Estimates, from a fitted model

For each compound: ML-estimated thermal conductivity [W m⁻¹ K⁻¹]; ML-estimated Debye temperature [kelvins]; ML-estimated linear thermal expansion coefficient [10⁻⁶ K⁻¹]; ML-estimated melting temperature [kelvin]
PbC, 33.5 251 7.8 1030
Ag8Si0.75Ge0.25Te6, 0.254 137 19 998
La6Tb3Te2I3O18, 1.22 300 11 1865
Cs2NaCoC2O5F, 1.23 285 22 984
KCdBi, 1.34 144 27 796
Yb0.016Er0.004MgSiN2O0.03, 18.1 863 4.2 2138
HfNiSb, 11.0 284 11 1785
CeOBiSe2, 0.82 196 16 1462
Ti4.922Ge2.173Ga0.0453Al0.8607, 6.8 460 11 1963
PrFeW2O8, 2.14 350 7.7 1510
CrMnSe3, 2.21 255 12 1288
La3Al5O12, 6.8 576 7.9 2071
Cd0.78Sr0.22F2, 1.56 321 19 1305
Tm3ZnSnP5, 2.30 316 10 1663
YC3O3, 5.5 379 11 1384
Cd0.25Ba0.75S, 1.36 232 14 1747
ZnP, 3.11 380 11 1174
AlAs0.31Sb0.69, 20.9 320 4.4 1392
Li6Y2Sc2PdF22, 2.42 425 17 998
ZrSbIr0.84Rh0.16, 6.7 302 7.3 2058
Hf4Mg2TaSe2N7, 3.78 403 7.2 2305
ScNi0.9SbPt0.1, 6.1 386 12 1685
MgNiN, 29.3 482 12 1469
VRuP, 9.9 482 9 1931